# ML estimates for known or invented materials

CdSe/In0.125Al0.5625Ga0.3125As0.125Sb0.875 heterojunction, coherently strained to (001)-oriented InP | ML-HSE06 + spin-orbit coupling (remark: this method failed a lab check) | band offset CBM(second layer) − CBM(first layer) 1.11 eV
In0.125Al0.625Ga0.25N/Cd0.125Zn0.875O on GaN(0001) | ML-HSE06 + spin-orbit coupling (remark: this method failed a lab check) | band offset CBM(second layer) − CBM(first layer) -1.01 eV
Ga0.75In0.25As/InP0.5As0.5 heterojunction, coherently strained to (001)-oriented InP | ML-HSE06 + spin-orbit coupling (remark: this method failed a lab check) | band offset CBM(second layer) − CBM(first layer) 0.02 eV
In0.125Al0.125Ga0.75N/In0.375Ga0.625N on GaN(0001) | ML-HSE06 + spin-orbit coupling (remark: this method failed a lab check) | band offset CBM(second layer) − CBM(first layer) -0.74 eV
Ga0.625In0.375As/Zn0.5625Mg0.4375Se0.8125Te0.1875 heterojunction, coherently strained to (001)-oriented In0.375Ga0.625As | ML-HSE06 + spin-orbit coupling (remark: this method failed a lab check) | band offset CBM(second layer) − CBM(first layer) 0.74 eV
Ge0.59375Si0.40625/Ge0.5Si0.5 heterojunction, coherently strained to (001)-oriented Ge0.9375Sn0.0625 | ML-HSE06 + spin-orbit coupling (remark: this method failed a lab check) | band offset CBM(second layer) − CBM(first layer) -0.09 eV
In0.4375Al0.3125Ga0.25P/In0.1875Ga0.8125As0.9375P0.0625 heterojunction, coherently strained to (001)-oriented GaAs | ML-HSE06 + spin-orbit coupling (remark: this method failed a lab check) | band offset CBM(second layer) − CBM(first layer) -0.37 eV
GaP0.8125As0.1875/AlP heterojunction, coherently strained to (001)-oriented GaAs | ML-HSE06 + spin-orbit coupling (remark: this method failed a lab check) | band offset CBM(second layer) − CBM(first layer) -0.43 eV
In0.0625Ga0.9375As0.4375P0.5625/GaP0.6875As0.3125 heterojunction, coherently strained to (110)-oriented GaAs | ML-HSE06 + spin-orbit coupling (remark: this method failed a lab check) | band offset CBM(second layer) − CBM(first layer) 0.03 eV
InSb0.125As0.875/In0.9375Ga0.0625As0.8125Sb0.1875 heterojunction, coherently strained to (001)-oriented GaSb | ML-HSE06 + spin-orbit coupling (remark: this method failed a lab check) | band offset CBM(second layer) − CBM(first layer) 0.03 eV
Ge0.96875Si0.03125/InSb0.125As0.875 heterojunction, coherently strained to (110)-oriented Ge | ML-HSE06 + spin-orbit coupling (remark: this method failed a lab check) | band offset CBM(second layer) − CBM(first layer) -0.54 eV
Sn0.125Ge0.875/Si0.875Ge0.0625Sn0.0625 heterojunction, coherently strained to (110)-oriented GaAs | ML-HSE06 + spin-orbit coupling (remark: this method failed a lab check) | band offset CBM(second layer) − CBM(first layer) -0.13 eV